Machine-learning estimates, not calculations

[estimated r²SCAN+rVV10] Ti2InN(0001) grown on Rh(110): interfacial work of separation = 6 J/m²
[estimated r²SCAN+rVV10] YPt2(111) grown on Hf2Ge(112): interfacial work of separation = 4.3 J/m²
[estimated r²SCAN+rVV10] Cmcm CrB(111) on Fm-3m LaSe(100): interfacial work of separation = 2 J/m²
[estimated r²SCAN+rVV10] Hf(10-11) grown on cubic GaN(110) (remark: this method failed a lab check: work of separation): interfacial work of separation = 3.7 J/m²
[estimated r²SCAN+rVV10] Sr2Nb5O9(001) grown on MgGeP2(001) (remark: this method failed a lab check: work of separation): interfacial work of separation = 1.3 J/m²
[estimated r²SCAN+rVV10] PdTe(10-10) grown on ScRh3(100): interfacial work of separation = 2.5 J/m²
[estimated r²SCAN+rVV10] K(110) on TiO2-ended BaTiO3(001) (cubic perovskite structure) (remark: this method failed a lab check: a work of adhesion's change between two substrates): interfacial work of separation = 1.3 J/m²
[estimated r²SCAN+rVV10] NbTe4(111) grown on RuSb2(110) (remark: this method failed a lab check: work of separation): interfacial work of separation = 1 J/m²
[estimated r²SCAN+rVV10] NdSe(100) grown on V8N(100): interfacial work of separation = 2.5 J/m²
[estimated r²SCAN+rVV10] AlInAs2(112) [zincblende (110)] grown on LaCuOSe(102): interfacial work of separation = 0.9 J/m²
[estimated r²SCAN+rVV10] TbHg(110) grown on Ti5Si3(10-10): interfacial work of separation = 3.1 J/m²
[estimated r²SCAN+rVV10] Mo2GaC(0001) grown on NiSi(001): interfacial work of separation = 4.3 J/m²
[estimated r²SCAN+rVV10] In(101) grown on AgBr(100) (remark: this method failed a lab check: work of separation): interfacial work of separation = 0.7 J/m²
[estimated r²SCAN+rVV10] Mo(110) grown on LaRu2(110): interfacial work of separation = 4.5 J/m²
[estimated r²SCAN+rVV10] CrSi2(10-10) grown on SnSe(010) (Cmcm): interfacial work of separation = 1.6 J/m²
[estimated r²SCAN+rVV10] film of Ni(001) on Ti-terminated 211 MAX-structured Ti2AlN(0001) (remark: this method has passed no lab check, and failed one on pairs that react): interfacial work of separation = 5.9 J/m²